# Values estimated by a neural network (not calculations)

Task: estimate the ML-DFT-r2SCAN result for CaZn$_3$B$_5$F$_{23}$ (Pnma).
Answer: estimated bandgap energy 6.9 eV

Q: What does ML-DFT-r2SCAN give for CaHfNi2 (P4/mmm)?
A: The estimated bandgap energy is 0.0 eV.

Q: What does ML-DFT-r2SCAN give for PdBe$_6$Ge$_2$ (P$\bar{6}$2m)?
A: The estimated bandgap energy is 0.0 eV.

Q: What does ML-DFT-r2SCAN give for Sc$_2$CrMn$_3$ (C2)?
A: The estimated bandgap energy is 0.0 eV.